Estimates for ideal, clean interfaces

compound; functional; remark; ideal work of separation [J m⁻²]
P-43n silver phosphate (110) on I4mm PZT 50/50 (100) [perovskite (110)]; ML-predicted r2SCAN+rVV10; -; 1.4
Fd-3m YRh2(111) on Fd-3m silicon(100); ML-predicted r2SCAN+rVV10; this method failed a lab check: work of separation; 3.9
R-3c nickel carbide (01-12) on Pm-3m VTc(100); ML-predicted r2SCAN+rVV10; -; 5.4
Fm-3m cobalt disilicide (111) on Pm-3n trichromium silicide (111); ML-predicted r2SCAN+rVV10; -; 5
Fm-3m potassium bromide (110) on Cmc2_1 ZrGeTe4(010); ML-predicted r2SCAN+rVV10; -; 0.2
R-3m PtCoO2(01-12) on Pm-3m YMg(111); ML-predicted r2SCAN+rVV10; -; 3
Pmmn Ag3Sn(001) on Fm-3m nickel(100); ML-predicted r2SCAN+rVV10; -; 3.1
I4/mcm cobalt distannide (100) on Cmcm Y3Ge4(001); ML-predicted r2SCAN+rVV10; -; 1.6
Fm-3m silver chloride (110) on Cc copper germanium selenide (010); ML-predicted r2SCAN+rVV10; -; 0.8
Fm-3m niobium nitride (100) on P2_1/m zirconium triselenide (101); ML-predicted r2SCAN+rVV10; this method failed a lab check: work of separation; 1.2
P2/c yttrium tantalate (001) on Fm-3m rubidium iodide (100); ML-predicted r2SCAN+rVV10; -; 0.6
Cmcm hafnium disilicide (010) on Fd-3m LaNi2(111); ML-predicted r2SCAN+rVV10; -; 3.2
I4/mmm titanium trialuminide (112) on Cmcm zirconium monosilicide (001); ML-predicted r2SCAN+rVV10; -; 2.9
P4_2/mnm molybdenum dioxide (100) on P6_3/mmc AuSn(0001); ML-predicted r2SCAN+rVV10; -; 0.8
F-43m CdTe(100) on P4/nmm PbClF(001); ML-predicted r2SCAN+rVV10; -; 0.2
Fm-3m zirconia(111) on F-43m boron phosphide (111)A; ML-predicted r2SCAN+rVV10; -; 1.6